Read every value below as a machine-learned estimate of what the stated method would give, not as a calculation or measurement. Some random noise has been added.

The interfacial segregation energy for the Nb2AlC/Ge(110) heterointerface hosting interstitial F (remark: an idealized interface), according to ML-predicted r2SCAN, is -1.14 eV.
When the Sn-on-Si substitution at the boundary between Si(110) and a film of Ta2B (remark: an idealized interface) is treated with ML-predicted r2SCAN, the segregation energy (best interface site versus semiconductor bulk, negative values favour pile-up) is -0.5 eV.
For Hf at an interstitial site where HfRh meets Si(001) (remark: an idealized interface), the ML-predicted r2SCAN best-site segregation energy is -3.6 eV.
For reference, the ML-predicted r2SCAN solute segregation energy (energy with the dopant at its preferred interface site less that with it in the semiconductor) for Ga on the Ge sublattice at the Ge(001) face beneath a layer of amorphous AlLaO3 (remark: an idealized interface; a learned potential made the glass) is -0.1 eV.
Density functional theory with ML-predicted r2SCAN puts the bulk-to-interface transfer energy (dopant energy at the best interface site minus that in the semiconductor) for vanadium at an interstitial site at the interface of Si(111) with an overlayer of Nb3Ir (remark: an idealized interface) at -2.6 eV.
The ML-predicted r2SCAN number for the energy of segregation (dopant at the optimal interface site minus dopant in the semiconductor) of the Ni_i defect at the interface that SiGe(001) forms with ZrNi2Ga (remark: an idealized interface) is -1.8 eV.
This section concerns the Ru_i defect located at the Ge(111)/Lu3Si5 boundary (remark: an idealized interface), whose dopant segregation energy (positive if the dopant prefers the semiconductor interior to every interface site) in ML-predicted r2SCAN is -2.9 eV.
The table lists the ML-predicted r2SCAN solute segregation energy (energy with the dopant at its preferred interface site less that with it in the semiconductor) for substitutional Be on the Si site placed at the Gd-on-Si(001) interface (remark: an idealized interface) as -2.4 eV.
Note that the ML-predicted r2SCAN segregation energy per atom (most stable interface position minus a position inside the semiconductor) for the LaH2 (relaxed from COD 1538926)/Si(111) interface with a single Se atom replacing Si (remark: an idealized interface) is about -1.3 eV.
The entry for TiPt8 on Si(110) with S at a site normally held by Si at the interface (remark: an idealized interface) records the ML-predicted r2SCAN interface segregation energy (referenced to the dopant inside the semiconductor, negative if the best interface site attracts it) as -1.98 eV.
Method: ML-predicted r2SCAN; property: interfacial dopant segregation energy; structure: the Na_i defect located at the Ge(001)/Lu3Si5 boundary (remark: an idealized interface); value: -1.4 eV.
